Pm-3m Na3OCl(110)/Fd-3m Gd2Sn2O7(110) heterointerface by ML-r2SCAN+rVV10 with HSE06 band edges (remark: 4f levels left out) -> conduction-band offset (film minus the substrate) 0.63 eV
Fd-3m Ge(111) on C2/c PrNbO4(110), fit 2 by ML-r2SCAN+rVV10 with HSE06 band edges (remark: 4f levels left out) -> conduction-band offset (film minus the substrate) -1.40 eV
I4_1/amd ScVO4(110)/P-6m2 InSe(0001) heterointerface by ML-r2SCAN+rVV10 with HSE06 band edges -> conduction-band offset (film minus the substrate) -0.20 eV
R-3m SrCN2(11-20) on P3221 SiO2(10-11), fit 2 by ML-r2SCAN+rVV10 with HSE06 band edges -> conduction-band offset (film minus the substrate) -0.61 eV
Fm-3m LiCl(100)/P-3m1 SrMg2Bi2(10-11) heterointerface by ML-r2SCAN+rVV10 with HSE06 band edges -> conduction-band offset (film minus the substrate) 2.25 eV
P-4m2 CdZnTe2(100) [zincblende (110)]/P2_1/m Bi2In4S9(001) heterointerface by ML-r2SCAN+rVV10 with HSE06 band edges -> conduction-band offset (film minus the substrate) 0.28 eV
F-43m NdPdBi(110) on Pnma Sn2S3(001) by ML-r2SCAN+rVV10 with HSE06 band edges (remark: 4f levels left out) -> conduction-band offset (film minus the substrate) -0.05 eV
I4/mmm Ca4P2O(001)/Pnma MoO3(100) heterointerface by ML-r2SCAN+rVV10 with HSE06 band edges -> conduction-band offset (film minus the substrate) 1.55 eV
P2_1/c La2Si2O7(001)/I4_1/amd YPO4(100) heterointerface by ML-r2SCAN+rVV10 with HSE06 band edges -> conduction-band offset (film minus the substrate) -0.39 eV
P63mc ZnO(10-10) on Pbcn Rh2O3(100) by ML-r2SCAN+rVV10 with HSE06 band edges -> conduction-band offset (film minus the substrate) -0.87 eV
Fd-3m MgAl2O4(111)/Fd-3m ZnFe2O4(111) heterointerface by ML-r2SCAN+rVV10 with HSE06 band edges -> conduction-band offset (film minus the substrate) 3.06 eV
P6_3/mmc MoSe2(0001)/F-43m InAs(110) heterointerface, coincidence cell 2 by ML-r2SCAN+rVV10 with HSE06 band edges -> conduction-band offset (film minus the substrate) 0.88 eV
C2/m Gd3BiO3(001) on I4/mmm PbF4(001) by ML-r2SCAN+rVV10 with HSE06 band edges (remark: 4f levels left out) -> conduction-band offset (film minus the substrate) 1.00 eV
P6_3mc AlN(11-20)/P6_3/mmc MoS2(0001) heterointerface by ML-r2SCAN+rVV10 with HSE06 band edges -> conduction-band offset (film minus the substrate) 3.29 eV
Fm-3m PbSe(100)/P6_3/mmc MoS2(0001) heterointerface by ML-r2SCAN+rVV10 with HSE06 band edges -> conduction-band offset (film minus the substrate) -0.10 eV
P2/c MgWO4(010) on P42/mnm FeF2(110) by ML-r2SCAN+rVV10 with HSE06 band edges -> conduction-band offset (film minus the substrate) -1.30 eV
Imma Zn2SnO4(010) [spinel (110)]/F-43m GaAs(100) heterointerface by ML-r2SCAN+rVV10 with HSE06 band edges -> conduction-band offset (film minus the substrate) -0.62 eV
Fm-3m SnTe(100)/Cmcm Ta3N5(001) heterointerface by ML-r2SCAN+rVV10 with HSE06 band edges -> conduction-band offset (film minus the substrate) -0.15 eV
R-3m NaLuS2(0001) on Fm-3m MgSe(100) by ML-r2SCAN+rVV10 with HSE06 band edges -> conduction-band offset (film minus the substrate) 1.62 eV
P4/nmm LaOF(101)/Fm-3m SnO2(111) heterointerface, coincidence cell 2 by ML-r2SCAN+rVV10 with HSE06 band edges -> conduction-band offset (film minus the substrate) 4.11 eV
Pmn2_1 Cu2ZnSiS4(010)/P2/c InTaO4(010) heterointerface by ML-r2SCAN+rVV10 with HSE06 band edges -> conduction-band offset (film minus the substrate) -0.31 eV
R-3m KPrS2(10-14)/R-3 CaSnO3(10-14) heterointerface by ML-r2SCAN+rVV10 with HSE06 band edges (remark: 4f levels left out) -> conduction-band offset (film minus the substrate) 0.13 eV
P6_3mc GaN(10-10)/Pmna PdP2O6(010) heterointerface by ML-r2SCAN+rVV10 with HSE06 band edges -> conduction-band offset (film minus the substrate) 0.48 eV
Cmcm Sr2Ta2O7(010)/P-4m2 Ga2AsP(100) [zincblende (110)] heterointerface by ML-r2SCAN+rVV10 with HSE06 band edges -> conduction-band offset (film minus the substrate) -1.19 eV